Surrogate-model predictions

4H-SiC, vacancy–chromium complex (Va_Si–Cr_Si) by ML-DFT-HSE06 => association energy (> 0 is attractive) for Cr_Si⁻ + Va_Si⁻ -> (Cr_Si–Va_Si)²⁻ 0.71 eV
monoclinic HfO2 (P21/c), P on O's site next to interstitial Li by ML-DFT-HSE06 => association energy (> 0 is attractive) for P_O⁺ + Li_i⁺ -> (P_O–Li_i)²⁺ 0.11 eV
hexagonal BN, phosphorus–chlorine complex (P_N–Cl_N) by surrogate DFT-HSE06 (remark: shallow levels aren't counted) => transition level (2+/0) below Ec 2.25 eV
wurtzite GaN, diffusion of the As_N-Va_N complex, q = +3 by ML-estimated DFT-r2SCAN => migration barrier 3.33 eV
θ-Al2O3, vacancy–carbon complex (Va_O–C_O) by ML-estimated DFT-HSE06 (remark: shallow levels aren't counted) => acceptor level (0/-) below Ec 1.9 eV
zinc-blende GaSb (F-43m), Se on Sb's site next to a vacancy of Sb by surrogate DFT-HSE06 => association energy (> 0 is attractive) for Fermi level at the conduction band minimum 0.58 eV
hexagonal La2O3 (P-3m1, no. 164), hafnium–carbon complex (Hf_La–C_La) by ML-DFT-HSE06 (remark: shallow levels aren't counted) => triple acceptor level (2-/3-) above Ev 4.24 eV
zinc-blende BAs, diffusion of the Ge_B-Va_B complex, q = 0 by estimated DFT-r2SCAN => migration barrier 3.85 eV